Estimates, from a fitted model

NiTa3 features an ML-estimated Debye characteristic temperature of 278 K.
monoclinic Y1.5Bi0.5SiO5 (#15) features an ML-estimated thermal conductivity λ of 0.070 W/(cm K).
GaN0.6As0.4 features an ML-estimated direct bandgap of 1.66 electron volts.
Rb4Si(PSe3)4 features an ML-estimated volume per atom of 30.0 Å³/atom.